| Formula | Space group | System | Method | Remark | Result |
|---|---|---|---|---|---|
| InTaO₃ | #99 | - | ML-r²SCAN+rVV10 | - | bulk modulus 80 GPa |
| Th₅PtSnAs₃ | #44 | - | ML-r²SCAN+rVV10 | - | bulk modulus 102 GPa |
| Na₂FeCrO₅ | #26 | - | ML-r²SCAN+U | - | bulk modulus 63 GPa |
| V₄Cr₂Mo₃P₆O₄₀ | #1 | (112) facet, from the bulk band edges | ML-HSE06 | - | ionization energy 9.3 eV |
| interface between PdSn₄ and AlGaN₂(101̄0) | - | - | ML-r²SCAN with HSE06 band edges | this method failed a lab check | electron barrier 1.9 eV |
| glassy Si₃₁.₉Zr₃.₉O₄₉.₄N₁₄.₈ | - | - | ML-r²SCAN+rVV10 | a learned potential made the glass | formation energy -2.5 eV/atom |
| K₂SO₄ | #63 | (010) facet | ML-r²SCAN+U+rVV10 | - | ionization energy 5.6 eV |
| Nb₄C₂SbS | #198 | - | ML-r²SCAN+rVV10 | - | bulk modulus 198 GPa |
| Pt2Sn3 on CdSe(10-10) | - | - | ML-r²SCAN with HSE06 band edges | this method failed a lab check | electron barrier 0.0 eV |
| CoSn₃Se₅O | #164 | - | ML-r²SCAN+rVV10 | without LO-TO splitting | highest zone-center phonon 427 cm⁻¹ |
| Cu₂B₂TeS₃ | #5 | (111̄) facet | ML-r²SCAN+rVV10 | - | surface energy 0.5 J/m² |
| BeZnSn₂As₄ | #121 | at 300 K | ML-r2SCAN | - | isotopically pure lattice thermal conductivity 22 W/(m K) |
| Sc₅Si₆ | #65 | neutral Si vacancy (VSi), Si-rich | ML-r2SCAN | - | formation energy 1.2 eV |
| Nb(110) on MoN(101̄0) | - | - | ML-r²SCAN+rVV10 | this method failed a lab check | work of separation 4.2 J/m² |
| Re₃Pt/HfSiO₄ | - | - | ML-r2SCAN | a learned potential made the glass | unrelaxed work of separation 1.1 J/m² |
| Y₄Mg₃Rh₂ | #10 | (013) facet | ML-RPBE | - | surface energy 0.8 J/m² |
| KBiWMoO₈ | #82 | - | ML-r²SCAN+rVV10 | - | shear modulus 30 GPa |
| cubic TiCoSb(110)/tetragonal Si₃Ge(112) [diamond structure (110)] stack | - | - | ML-r²SCAN+rVV10 | this method failed a lab check | work of separation 2.8 J/m² |
| Nb₆Al₂Ni₁₇Sn₁₀ | #123 | - | ML-r2SCAN | - | shear modulus 55 GPa |
| Y₀.₅Bi₀.₅Ga₀.₂₅Lu₀.₇₅O₃/Y₀.₅Bi₀.₅Al₀.₂₅Sc₀.₇₅O₃ interface, strained to GdScO₃ (001) | - | - | an ML model of a dielectric-dependent hybrid with spin–orbit coupling | this method failed a lab check | hole barrier from the first layer into the second 0.2 eV |
| Sc8Zn3C9N22 | P63/mmc | interstitial N, in the growth that favours it most | ML-r²SCAN with HSE06 band edges | further charges may be stable | formation energy with Fermi level in mid gap 3.1 eV |
| Cs6LaMg3As3P14 | P21/c | at 300 K | ML-r2SCAN | - | isotopically pure lattice thermal conductivity 0.6 W/(m K) |
| ZrScPt₂ | #47 | - | ML-r2SCAN | - | shear modulus 45 GPa |
| glassy Se-Sb-Si (22 at.% Sb and 9 at.% Si, balance Se) | - | - | ML-r²SCAN+rVV10 | a learned potential made the glass | Young's modulus 16 GPa |